# Estimates from a network trained on simulations for known or invented materials (not calculations)

Crystal & Space group & Theory & Remark & Result \\
\hline
Sr8NAu2 & C2/m & ML-DFT (r2SCAN) & - & CIELAB lightness 75.5 \\
Fe$_{2}$Ba$_{3}$O$_{5}$Br$_{2}$ & P2$_{1}$, No. 4 & ML-r²SCAN+U+rVV10 and HSE06 & - & ionic dielectric constant 10.2 \\
AlScP$_{4}$ & Cmmm, No. 65 & ML-DFT (r2SCAN) & - & electronic density of states at the Fermi level N(E$_{F}$) 0.121 per eV per atom \\
KHfSe2F & P21/m & ML-DFT (r2SCAN) & - & atomisation energy per atom including spin-orbit effects 4.71 eV atom⁻¹ \\
CoRuGa2 & P4/mmm & ML-DFT (r2SCAN) & - & interband imaginary permittivity ε″ at 1.5 eV 20.2 \\
Ti3Cd2O & Pna21 & ML-DFT (r2SCAN) & - & elastic modulus (E) 143 GPa \\
Li2CuTaTe4 & P-42m & ML-r²SCAN+rVV10 & - & highest zone-center longitudinal optical phonon frequency 345 cm⁻¹ \\
Zr$_{15}$Be$_{4}$NdLiS$_{39}$ & P1, No. 1 & ML-DFT (r2SCAN) & 4f moments left out & total magnetic moment per atom 0.000 μ_B/atom \\